# Properties predicted by machine learning for known or invented materials (not first-principles results)

cubic CaF2(110) with a cubic Li2S(110) overlayer was studied in ML-r2SCAN+rVV10 (remark: this method failed a lab check), where its work of separation per unit area equals 0.99 J m-2.
Within ML-r2SCAN, quasi-harmonic to first order, TaWMo2 in P4/mmm is found to have an α_V/3 at 300 K (r2SCAN) of 5.1 ×10⁻⁶ K⁻¹.
Within ML-r2SCAN+rVV10 with HSE06 band edges, orthorhombic CaSO4(010) deposited on cubic CaF2(111) is found to have a valence band step from CaF2 to CaSO4 of 1.48 eV.
Within ML-r2SCAN+rVV10, SrCdS2 in Pmn21 is found to have an average lattice thermal conductivity κ_L at 300 K without isotope scattering (Boltzmann transport equation, r2SCAN) of 2.49 W/(m·K).
Within ML-r2SCAN+rVV10 with HSE06 band edges, monoclinic TiS3(001) contacted by cubic Cr(111) (remark: this method failed a lab check) is found to have a φ_Bn of 0.08 eV.
Within an ML model of the study of adsorption in HSE06+D4 (starting from r2SCAN's structures), the (021) facet of Hf2Cu2Ga in Cmcm is found to have an energy of adsorption of hydrogen from D4-corrected HSE06 of -1.09 eV.
N substituting for Se in zirconium triselenide (ZrSe3) in P21/m was studied in ML-HSE06 hybrid DFT (remark: further charges may be stable), where its ε(-1/0) − E_v equals 0.47 eV.
Within ML-r2SCAN+rVV10, amorphous Si43Ca21Zr20B16 oxynitride with 28% N (remark: a learned potential made the glass) is found to have a ρ of 3.25 g/cm³.